* rhombohedral GST124(0001) grown on cubic barium stannate (100): ML-r2SCAN+rVV10 with HSE06 band edges hole barrier from the film into the substrate 1.70 eV
* GaAs0.4375P0.5625/Al0.0625Ga0.9375P0.625Sb0.375 on GaAs(001): ML-HSE06 + spin-orbit coupling (remark: this method failed a lab check) hole barrier from the first layer into the second layer -0.42 eV
* ZnNi₄O₈ [R3̄m, rhombohedral], T = 300 K: ML-r2SCAN+U kL (no isotope scattering) 20.0 W/m·K
* Ca₈AuZn₂ [C2/m, monoclinic], neutral vacant Au site (Va_Au), μ_Au at the Au-rich limit: ML-r2SCAN meta-GGA defect formation energy 2.39 eV
* 1L tin diselenide supported on molybdenum disilicide (110): ML-r2SCAN+rVV10 unrelaxed separation energy per unit area 2.28 J/m^2
* junction between PbZrₓSn₁₋ₓO₃ (x = 0.75) and BaₓSr₁₋ₓTiO₃ (x = 0.5), pseudomorphic on BaTiO₃(001): an ML model of a dielectric-dependent hybrid + spin-orbit coupling (remark: this method failed a lab check) hole barrier from the first layer into the second layer 0.44 eV
* YPSe₃O [P2/c, monoclinic]: ML-r2SCAN+rVV10 (remark: without LO-TO splitting) maximum zone-center phonon frequency (no LO-TO splitting) 840 1/cm
* junction between Si₁₋ₓGeₓ (x = 0.03125) and In₀.₁₈₇₅Al₀.₈₁₂₅As₀.₁₂₅P₀.₈₇₅, pseudomorphic on Si₀.₂₅Ge₀.₇₅(001): ML-HSE06 + spin-orbit coupling (remark: this method failed a lab check) electron barrier from the first layer into the second layer 0.43 eV
* BaSnGe₃O₉ [P6̄c2, hexagonal], vacant Ge site (Va_Ge): ML-r2SCAN with HSE06 band edges (remark: further charges may be stable) donor level (+/0) above Ev 1.90 eV
* RuNa₈Se₈ [Pnma, orthorhombic], Seᵢ diffusion, path: the easiest: ML-r2SCAN on a learned potential's paths migration barrier Em 0.60 eV
* Ba₄Cr₃Cu₂B₃O₁₅ [C2, monoclinic]: ML-r2SCAN+U and HSE06 ε_inf 3.87
* ScZrGa2 [Amm2]: ML-r2SCAN meta-GGA room-temperature resistivity 41.5 micro-ohm cm